| Formula | Symmetry | System | Method | Remark | Result |
|---|---|---|---|---|---|
| Cr2Li2Se5Sr | P2/c | neutral V_{Se}, Se-rich | ML-DFT-r2SCAN | - | formation energy 2.62 eV |
| Cl9Na2Nb3 | C2/m | - | ML-DFT-HSE06 | - | predicted band gap 1.65 eV |
| glassy Sb43Se24As20Te13 | - | - | ML-r2SCAN+D3 | a learned potential made the glass | predicted gap without tail states 1.10 eV |
| amorphous Sb69Se31 | - | - | ML-r2SCAN+rVV10 | a learned potential made the glass | Young's modulus 27.1 GPa |
| Ag2Sc5Sm | I4/mmm | - | ML-DFT-PBEsol | - | resistivity at 300 K 103 μΩ cm |
| amorphous Y51Ti49 oxide | - | - | ML-DFT-r2SCAN | a learned potential made the glass | static dielectric constant 23.0 |
| BaScF5 | P212121 | - | ML-DFT-r2SCAN | - | electron effective mass 21.6 m_e |
| Pm-3m FeCo(110)/Cmc2_1 Bi2SiO5(100) | - | - | ML-r2SCAN+rVV10 with HSE06 band edges | this method failed a lab check | electron barrier 1.34 eV |
| HfS5SnSr | C2/m | Ir_{Hf}, defect formation energy minimized over growth conditions | ML-r2SCAN with HSE06 band edges | further charges may be stable | formation energy with Fermi level in mid gap 1.21 eV |
| magnesium antimonide | P31m | Si_{Mg} | ML-DFT-HSE06 | further charges may be stable | transition level above valence band (+1/0) 0.55 eV |
| CuMnSn4 | P4/mcc | Cu vacancy diffusion, path: the easiest | ML-r2SCAN on a learned potential's paths | - | migration barrier 1.00 eV |
| amorphous Ge17Sb18Te8Se57 | - | - | ML-r2SCAN+rVV10 | a learned potential made the glass | density 4.75 g/cm³ |
| kieserite (MgSO₄·H₂O) | - | Sm-on-Mg substitution | ML-DFT-HSE06 | further charges may be stable; 4f levels left out | transition level above valence band (+1/0) 5.81 eV |
| HfOSe | P2_13 | evaluated at temperature T = 300 K | ML-DFT-r2SCAN | - | isotopically pure lattice thermal conductivity 8.3 W/(m K) |
| Pm-3m Sr3BiN(110) on top of P-4m2 AlInP2(112) [zincblende (110)], lattice match 3 | - | - | ML-r2SCAN+rVV10 with HSE06 band edges | - | valence offset (film less substrate) 1.66 eV |
| glassy HfO2–SiO2–Ga2O3–SnO2 (38.2 mol% HfO2, 33.7 mol% SiO2, 12.4 mol% Ga2O3, 15.7 mol% SnO2) | - | - | ML-r2SCAN+rVV10 | a learned potential made the glass | formation energy -2.82 eV/atom |
| AlCuSe4SnZn (100) surface | Pc | - | ML-DFT-r2SCAN | - | surface energy 0.27 J/m2 |
| As4Si11 | F-43m | - | ML-DFT-r2SCAN | - | shear modulus 56 GPa |
| CuNiSe | F-43m | - | ML-DFT-r2SCAN | - | shear modulus 26.5 GPa |
| GaNb3 | P4_2/n | - | ML-DFT-r2SCAN | - | bulk modulus 169 GPa |
| MgSe3Zr | Imma | Se_{Mg}, defect formation energy minimized over growth conditions | ML-r2SCAN+rVV10 with HSE06 band edges | further charges may be stable | formation energy with Fermi level in mid gap 1.25 eV |
| magnesium titanate | C2/c | pair of Ti_Mg and Mg_Ti antisite defects, charge: 0 | ML-DFT-r2SCAN | - | energy to exchange two nearby atoms 1.08 eV |
| AlHf3N5 | Pnma | - | ML-DFT-r2SCAN | without LO-TO splitting | highest zone-center phonon 832 cm-1 |
| HfO5Te | P2_1/c | evaluated at temperature T = 300 K | ML-r2SCAN+U | - | isotopically pure lattice thermal conductivity 11.2 W/(m K) |
| amorphous Hf51La31Mg18 oxide | - | - | ML-r2SCAN with HSE06's shift | a learned potential made the glass; this method failed a lab check | predicted Tauc gap 5.51 eV |
| GaS5SnTa | P-1 | - | ML-r2SCAN+rVV10 | - | shear modulus 18.2 GPa |
| ZnSb/amorphous HfO2 interface | - | - | ML-DFT-r2SCAN | a learned potential made the glass | unrelaxed work of separation 0.65 J/m² |
| GaP0.125As0.875/ZnTe0.1875Se0.8125 heterojunction grown on GaAs0.875P0.125(001) | - | - | ML-HSE06 with spin–orbit coupling | this method failed a lab check | electron barrier from the first layer into the second 0.06 eV |
| Co3ErFe4O12 | Pmm2 | - | ML-DFT-HSE06 | 4f levels left out | predicted band gap 2.83 eV |
| Y5Zn2In | I4/mcm | (101) surface | ML-RPBE | - | adsorption energy of O by RPBE -3.41 eV |
| Gd12Ga4O23 | Pm | - | ML-DFT-r2SCAN | without LO-TO splitting | highest zone-center phonon 693 cm-1 |
| AlCoDy2Se7Tb | P-1 | - | ML-DFT-HSE06 | 4f levels left out | predicted band gap 1.87 eV |